Machine-learning estimates for known or invented materials:

formula & theory & closest atomic contact across the interface [Å] \\
\hline
film of rhombohedral Pt$_2$Te$_3$ (0001) on ε-GaSe (0001) & ML-r2SCAN+rVV10 & 3.67 \\
film of rhombohedral LaAlO$_3$ (11$\bar{2}$0) on chalcopyrite CuBS$_2$ (101) & ML-r2SCAN+rVV10 & 1.78 \\